Learned estimates of DFT results.

Formula	Symmetry	Theory	Resistivity at 300 K [μΩ cm]
CrTi$_{5}$Zr$_{2}$C$_{4}$	C2	ML-r²SCAN	73
Fe$_{2}$In$_{3}$Ti$_{4}$C$_{4}$	P6$_{3}$/mmc	ML-r²SCAN	37.9
Li2Ni2C	P4/mmm	ML-r²SCAN	10.6
ZnPdSr$_{2}$	Amm2	ML-PBEsol + spin-orbit coupling	20.8
BiPtLi	F-43m	ML-PBEsol + spin-orbit coupling	21.7
CrTi$_{3}$C$_{3}$	P4/mmm	ML-r²SCAN	39.6
IrCo$_{8}$Mn$_{2}$Ca	Cm	ML-GGA-PBEsol	28.4
AgZr$_{2}$Mg	P4mm	ML-r²SCAN	26.8
Sn$_{3}$Ga$_{4}$Sc$_{8}$Mg$_{3}$	P6$_{3}$/mcm	ML-GGA-PBEsol	120
RhSc	Cmcm	ML-r²SCAN	10.3
Cu$_{2}$LaCa$_{2}$Ge$_{2}$S	R-3m	ML-GGA-PBEsol	37.0
TiU$_{3}$Si$_{5}$	P6$_{3}$/mcm	ML-GGA-PBEsol	86
RhPdAl	Pbcm	ML-r²SCAN	18.1
Zr$_{3}$C$_{2}$Bi	P6$_{3}$/mmc	ML-r²SCAN	20.4
TiZrGeSb$_{2}$As	Pnma	ML-r²SCAN	42.5
Rh$_{5}$SnAl$_{14}$	Pmmn	ML-r²SCAN	25.8